Surrogate-model predictions

{"formula": "I4/mcm CuAl2(110) on Cmcm YGe(010)", "xc": "ML-r2SCAN+rVV10", "work of separation W_sep [J/m²]": 2.24}